Estimates for ideal, clean interfaces

## KAuO2(011) deposited on MgBe2N2(0001)
ML-r²SCAN+rVV10 results
work of separation: 0.86 J/m²

## YbSi2(11-20) deposited on Tc(10-10)
ML-r²SCAN+rVV10 results
work of separation: 3.57 J/m²

## YZn(100) deposited on SnO(001)
ML-r²SCAN+rVV10 results
remark: this method failed a lab check: work of separation
work of separation: 1.05 J/m²

## I-42d ZnGeAs2(101) on P42/mnm MgF2(110)
ML-r²SCAN+rVV10 results
work of separation: 0.24 J/m²

## Fm-3m La(111) on Pm-3m PdCu3(111)
ML-r²SCAN+rVV10 results
work of separation: 2.92 J/m²

## Mo2N(001) deposited on Ir4Si5(001)
ML-r²SCAN+rVV10 results
work of separation: 3.34 J/m²

## R-3m TlBiTe2(0001) on P21 Te2O5(100)
ML-r²SCAN+rVV10 results
work of separation: 0.63 J/m²

## Tm(0001) deposited on rhombohedral Ga2O3(0001)
ML-r²SCAN+rVV10 results
remark: this method failed a lab check: work of separation
work of separation: 3.16 J/m²

## Al(111) deposited on RuGa2(111)
ML-r²SCAN+rVV10 results
remark: this method failed a lab check: work of separation
work of separation: 2.15 J/m²

## P4/mmm NbRu(110) on C2/c Y2SiO5(20-1)
ML-r²SCAN+rVV10 results
remark: this method failed a lab check: work of separation
work of separation: 2.04 J/m²

## TaRu(101) deposited on YNiSb(100)
ML-r²SCAN+rVV10 results
remark: this method failed a lab check: work of separation
work of separation: 2.89 J/m²

## Sc(0001)/rock salt-structured SrO(110) interface
ML-r²SCAN+rVV10 results
remark: this method failed a lab check: a work of adhesion's change between two substrates
work of separation: 2.2 J/m²

## PdGe(101) deposited on Mn2Au(103)
ML-r²SCAN+rVV10 results
work of separation: 2.49 J/m²

## fcc Co(111) deposited on BiI3(0001)
ML-r²SCAN+rVV10 results
remark: this method failed a lab check: work of separation
work of separation: 0.96 J/m²

## VRh3(111) deposited on Sr2TiO4(001)
ML-r²SCAN+rVV10 results
remark: this method failed a lab check: work of separation
work of separation: 1.46 J/m²

## CuPd(110)/orthorhombic perovskite-structured CaSnO3(001) interface
ML-r²SCAN+rVV10 results
remark: this method failed a lab check: a work of adhesion's change between two substrates
work of separation: 1.5 J/m²

## Zr5Te4(110) deposited on YP(100)
ML-r²SCAN+rVV10 results
work of separation: 0.97 J/m²

## YB12(110) deposited on HfO2(010) (Pbca)
ML-r²SCAN+rVV10 results
remark: this method failed a lab check: work of separation
work of separation: 2.7 J/m²

## Na(110) deposited on α-W(100)
ML-r²SCAN+rVV10 results
work of separation: 1.33 J/m²

## P63/mmc Tc(0001) on Fm-3m Ca(100)
ML-r²SCAN+rVV10 results
work of separation: 2.27 J/m²

## Au(001)/rhombohedral perovskite-structured LaAlO3(10−14) interface
ML-r²SCAN+rVV10 results
remark: this method failed a lab check: a work of adhesion's change between two substrates
work of separation: 0.9 J/m²

## CoGe(110) deposited on In(101)
ML-r²SCAN+rVV10 results
work of separation: 2.33 J/m²

## FeNi(100) deposited on TiO2(110) (P42/mnm)
ML-r²SCAN+rVV10 results
remark: this method failed a lab check: work of separation
work of separation: 1.88 J/m²

## ScSe(100) deposited on tetragonal ZrO2(100)
ML-r²SCAN+rVV10 results
remark: this method failed a lab check: work of separation
work of separation: 0.98 J/m²